A thorium self-interstitial (Th(i)) in trigonal Th2SiTe2 (#164) (in the growth that favours it most) was studied in ML-r2SCAN with HSE06 band edges (remark: further charges may be stable), where its formation energy with the Fermi level at midgap equals 0.75 eV.
A tin-for-chromium substitution (Sn(Cr)) in monoclinic K3Cr(CN)6 (#14) was studied in an ML model of the study of a defect (r2SCAN, against HSE06's band edges, with one trapped carrier's self-interaction removed) (remark: further charges may be stable), where its ΔHf of the defect at EF = E_VBM + Eg/2 in its most favorable growth limit equals 1.79 eV.
Within ML-r2SCAN with HSE06 band edges, a silicon-for-antimony substitution (Si(Sb)) in double perovskite Ca2ScSbO6 (in the growth that favours it most) (remark: further charges may be stable) is found to have a formation energy with the Fermi level at midgap of 1.63 eV.
Within an ML model of the study of a defect (r2SCAN+rVV10, against HSE06's band edges), interstitial H in BaSc2Te4 (Pnma) (remark: further charges may be stable) is found to have a ΔHf of the defect at EF = E_VBM + Eg/2 in its most favorable growth limit of 1.80 eV.
Er on Hf's site in Cs2La2HfSe6 (Cm) (in the growth that favours it most) was studied in ML-r2SCAN+rVV10 with HSE06 band edges (remark: further charges may be stable), where its formation energy with the Fermi level at midgap equals -0.06 eV.
Interstitial Zn in CrPuO4(OH)2 (P-1) was studied in an ML model of the study of a defect (r2SCAN, against HSE06's band edges, with one trapped carrier's self-interaction removed) (remark: further charges may be stable), where its ΔHf of the defect at EF = E_VBM + Eg/2 in its most favorable growth limit equals 1.24 eV.
A platinum-for-tellurium substitution (Pt(Te)) in monoclinic KCu3Te2 (#12) (in the growth that favours it most) was studied in ML-r2SCAN+rVV10 with HSE06 band edges (remark: further charges may be stable), where its formation energy with the Fermi level at midgap equals 1.69 eV.
Within ML-r2SCAN+rVV10 with HSE06 band edges, a lithium-for-beryllium substitution (Li(Be)) in tetragonal CaBeSe2 (#115) (in the growth that favours it most) (remark: further charges may be stable) is found to have a formation energy with the Fermi level at midgap of -0.42 eV.